Learned estimates of DFT results for possibly hypothetical materials (not simulated directly).

formula & symmetry & case & method & remark & result \\
\hline
NaYSi2O6 & Pmn21 & (010) surface & ML-DFT-r2SCAN & - & E_surf 0.98 J/m^2 \\
hexagonal BN (0001)/rhombohedral Al2O3 (0001) stack, lattice match 2 & - & - & ML-r²SCAN+rVV10 with HSE06 band edges & - & ΔEv (BN relative to Al2O3) 0.17 eV \\
Cd2Ti3O8 & C2/m & neutral O vacancy, O-rich & ML-DFT-r2SCAN & - & E_form 4.63 eV \\
K2W2O7 & C2 & - & ML-r²SCANh & - & electronic part of the relative permittivity (εel) 3.31 \\
TaS2/AlGaAs2 (110) metal-semiconductor junction & - & - & ML-r²SCAN with HSE06 band edges & this method failed a lab check & n-type Schottky barrier 0.99 eV \\
CsLiRhF6 & P312 & interstitial F & ML-DFT-HSE06 & further charges may be stable & (1+/0) thermodynamic transition level above the valence band edge 0.52 eV \\
Fm-3m ErAs(100) on Fd-3m ZnGa2O4(100) & - & - & ML-r²SCAN+rVV10 with HSE06 band edges & this method failed a lab check; 4f levels left out & n-type Schottky barrier 0.61 eV \\
OsNa5O6 & #12 & hydrogen interstitial defect (H_{i}) & an ML model of the study of a defect (r²SCAN, against HSE06's band edges) & further charges may be stable & mid-gap defect formation energy in the most favourable chemical-potential limit 0.07 eV \\
amorphous Ti67Zn25Mg8 & - & - & ML-DFT-r2SCAN & a learned potential made the glass; the modulus is about 15% above a fully relaxed glass's & modulus of elasticity 91 GPa \\
PaSc2Na2CsS10 & #12 & - & ML-r²SCAN+rVV10 & - & electron effective mass m* 7.4 mₑ \\
β-Al1.5In0.5O3/β-Al1.25In0.25Ga0.5O3 on β-In0.5Ga1.5O3(−201) & - & - & an ML model of a dielectric-dependent hybrid+SOC & this method failed a lab check & ΔEv (β-Al1.5In0.5O3 relative to β-Al1.25In0.25Ga0.5O3) 0.00 eV \\
β-Al0.75Ga1.25O3/β-Al1.5In0.25Ga0.25O3 on β-Al0.5In0.25Ga1.25O3(001) & - & - & an ML model of a dielectric-dependent hybrid+SOC & this method failed a lab check & ΔEc (β-Al1.5In0.25Ga0.25O3 relative to β-Al0.75Ga1.25O3) 0.26 eV \\